{"formula": "rhombohedral Na3Cu3P2", "sg": "R-3m", "case": "copper vacancy migration, ion charge: 2, path: the easiest", "xc": "ML-r²SCAN on a learned potential's paths", "migration energy ΔEm [eV]": 1.0}
{"formula": "monoclinic MgMn7Ga2O14", "sg": "Cm", "case": "manganese vacancy migration, ion charge: 2, path: the easiest", "xc": "ML-r²SCAN on a learned potential's paths", "migration energy ΔEm [eV]": 1.1}
{"formula": "cubic ordered Ba0.25Ca0.75F2", "sg": "Pm-3m", "case": "barium vacancy migration, ion charge: 1, path: the easiest", "xc": "ML-r²SCAN on a learned potential's paths", "migration energy ΔEm [eV]": 1.7}
{"formula": "monoclinic CrAu7Bi", "sg": "C2/m", "case": "bismuth vacancy migration, path: the easiest", "xc": "ML-r²SCAN on a learned potential's paths", "migration energy ΔEm [eV]": 1.2}
{"formula": "tetragonal Ti2O", "sg": "I4_1/amd", "case": "oxygen vacancy migration, path: the easiest", "xc": "ML-r²SCAN on a learned potential's paths", "migration energy ΔEm [eV]": 2.5}
{"formula": "rhombohedral Hf2NiAl3", "sg": "R-3m", "case": "Ni_i migration, path: the easiest", "xc": "ML-r²SCAN on a learned potential's paths", "migration energy ΔEm [eV]": 0.9}
{"formula": "orthorhombic RaNb2O6", "sg": "Pbam", "case": "Ra_i migration, ion charge: 2, path: the easiest", "xc": "ML-HSE06 on a learned potential's paths", "migration energy ΔEm [eV]": 2.7}
{"formula": "LiNbO3", "sg": "R3c", "case": "Li migration by the vacancy mechanism, charge: 1, path: the easiest", "xc": "ML-r²SCAN on a learned potential's paths", "migration energy ΔEm [eV]": 1.3}
{"formula": "Bi", "sg": "R-3m", "case": "Bi migration by the vacancy mechanism, path: the easiest", "xc": "ML-r²SCAN+rVV10 on a learned potential's paths", "migration energy ΔEm [eV]": 0.3}
{"formula": "tetragonal AgMg2AlS4", "sg": "I-42m", "case": "silver vacancy migration, ion charge: 1, path: the easiest", "xc": "ML-r²SCAN on a learned potential's paths", "migration energy ΔEm [eV]": 1.3}
{"formula": "tetragonal Ba3Sc2O5Se", "sg": "P4/mmm", "case": "barium vacancy migration, ion charge: 2, path: the easiest", "xc": "ML-HSE06 on a learned potential's paths", "migration energy ΔEm [eV]": 2.0}
{"formula": "hexagonal Eu4OI6", "sg": "P6_3mc", "case": "iodine vacancy migration, ion charge: -1, path: the easiest", "xc": "ML-HSE06 on a learned potential's paths", "migration energy ΔEm [eV]": 0.5}